# Approximate values from a learned model for known or invented materials (not first-principles results)

ML-r2SCAN+rVV10 on a learned potential's paths run on rhombohedral ordered Cd0.5Zn0.5Se (#160), v_Zn migration, ion charge: 2, path: the easiest finished: Em = 1.13 eV
ML-r2SCAN on a learned potential's paths run on tetragonal Ni3AsS4 (#121), v_Ni migration, path: the easiest finished: Em = 0.94 eV
ML-HSE06 on a learned potential's paths run on Ca2Bi2O7 (Imma), Ca migration by the interstitial mechanism, charge: 2, path: the easiest finished: Em = 0.44 eV
ML-r2SCAN+rVV10 on a learned potential's paths run on cubic Y3AsS3 (#214), diffusion of interstitial sulfur, path: the easiest finished: Em = 0.78 eV
ML-HSE06 on a learned potential's paths run on cubic ordered Cd0.875Hg0.125Se (#216), diffusion of interstitial selenium, path: the easiest finished: Em = 0.35 eV
ML-r2SCAN on a learned potential's paths run on hexagonal WIn5 (#182), v_In migration, path: the easiest finished: Em = 0.53 eV
ML-r2SCAN+rVV10 on a learned potential's paths run on monoclinic BaBiAlSe4 (#10), v_Ba migration, ion charge: 2, path: the easiest finished: Em = 1.06 eV
ML-r2SCAN on a learned potential's paths run on monoclinic U2Fe2C3 (#12), diffusion of interstitial iron, path: the easiest finished: Em = 0.84 eV
ML-r2SCAN on a learned potential's paths run on cubic Ta3Nb12Ge5C10 (#216), v_Nb migration, path: the easiest finished: Em = 3.80 eV
ML-r2SCAN on a learned potential's paths run on BaCuYS3 (Cmcm), Cu migration by the vacancy mechanism, charge: 1, path: the easiest finished: Em = 1.81 eV
ML-r2SCAN+rVV10 on a learned potential's paths run on CsHf11Bi3 (C2/m), Bi migration by the vacancy mechanism, path: the easiest finished: Em = 1.65 eV
ML-HSE06 on a learned potential's paths run on cubic germanium(II) sulfide (#216), v_Ge migration, ion charge: 2, path: the easiest finished: Em = 0.63 eV